# Estimates from a network trained on simulations for materials that may not exist

1. Ir (111)/ML Bi2Te3: ML-r2SCAN+rVV10 with HSE06 band edges (remark: this method failed a lab check) electron barrier -0.59 eV
2. wolframite-structured ZnWO4 (010)/Pt3Sn (111) interface: ML-r2SCAN+rVV10 (remark: this method failed a lab check) work of separation 0.76 J/m²
3. MoP2 (010)/Cr5B3 (001) interface: ML-r2SCAN+rVV10 (remark: this method failed a lab check) work of separation 4.13 J/m²
4. KInTe2 (100) covered by LaOF (101): ML-r2SCAN+rVV10 with HSE06 band edges valence offset (film less substrate) -1.68 eV
5. BeCd3SO3 (P-1): ML-r2SCAN and r2SCAN+rVV10 static permittivity 11.1
6. InP3 (R-3m), (01-12) surface: ML-r2SCAN work function 4.85 eV
7. amorphous Ta84Si10Ge6 oxide: ML-r2SCAN (remark: a learned potential made the glass) static dielectric constant 15.7
8. VRhBe4 (Imm2): ML-r2SCAN shear modulus 141 GPa
9. LuGa3Ge3 (P6_3/mmc): ML-r2SCAN+rVV10 bulk modulus 76 GPa
10. CsKRb2TeSe (Amm2): ML-r2SCAN+rVV10 bulk modulus 14.7 GPa
11. MgTeO4 (C2/c): ML-r2SCAN hole mass 3.3 m_e
12. rock salt-structured LiF (110)/In (101) interface: ML-r2SCAN+rVV10 (remark: this method failed a lab check) work of separation 0.35 J/m²
13. amorphous Co0.11Si0.52N0.07H0.3 (ρ = 2.032 g/cm³): ML-r2SCAN+rVV10 (remark: a learned potential made the glass) formation energy -0.05 eV/atom
14. KTlMo2O8 (P-3m1): ML-r2SCANh predicted band gap 4.63 eV
15. RbCaBr3 (Pnma), S on the Br site (SBr): an ML model of the study of a defect (r2SCAN+rVV10, against HSE06's band edges) (remark: further charges may be stable) defect's formation energy in mid-gap, under the growth that favours it 0.93 eV
16. Y9Ga5S21 (P6_3), Y vacancy (VY): ML-r2SCAN with HSE06 band edges (remark: further charges may be stable) transition level above valence band (0/-1) 0.83 eV
17. monolayer BiOCl on Mg(0001): ML-r2SCAN+rVV10 unrelaxed work of separation 0.33 J/m²
18. Ti3Ir on diamond(001): ML-r2SCAN interface energy 2.80 J/m²
19. amorphous Al0.57In0.43O1.5: ML-r2SCAN+rVV10 (remark: a learned potential made the glass) formation energy -2.58 eV/atom
20. amorphous Te80Pb20 oxide: ML-r2SCAN+rVV10 (remark: a learned potential made the glass) Young's modulus 37.3 GPa
21. GaN–amorphous Be2Pr2O5 interface: ML-r2SCAN with hybrid band edges (remark: a learned potential made the glass; this method failed a lab check; 4f levels left out) electron barrier 1.79 eV
22. gold containing dissolved cadmium at 550 kelvin: ML-r2SCAN free energy of segregation to grain boundaries -0.23 eV
23. NiSc2GeO6 (R3), neutral O vacancy, O-rich: ML-r2SCAN+U defect formation energy 5.49 eV
24. PbSe2O5 (P2_1/c), temperature: 300: ML-r2SCAN mean lattice thermal conductivity with one isotope of each element at 300 K by the Boltzmann equation in r2SCAN 0.82 W/(m K)
25. Mg2Si2AgSn7 (P-1): ML-r2SCAN energy of formation 0.10 eV per atom
26. WRe3C2 (P-3m1): ML-r2SCAN resistivity at 300 K 18.6 μΩ cm
27. FeRuIrGa (F-43m): ML-r2SCAN resistivity at 300 K 13.9 μΩ cm
28. MgTe/Cd0.5Mg0.5Te on Zn0.125Cd0.875Te(001): ML-HSE06 with spin–orbit coupling (remark: this method failed a lab check) hole barrier from the first layer into the second -0.36 eV
29. Ti5C4O2 (P-3m1): ML-r2SCAN energy of formation -1.55 eV per atom
30. GaHf2O4 (Ama2): ML-r2SCAN, quasi-harmonic to first order mean linear thermal expansion at 300 K by r2SCAN 6.2 10⁻⁶/K
31. c-BN (001) covered by Ta5As4: ML-r2SCAN interface energy 4.30 J/m²
32. CdP2 (Pna2_1), Bi on the P site (BiP): ML-HSE06 (remark: further charges may be stable) transition level above valence band (+1/0) 0.16 eV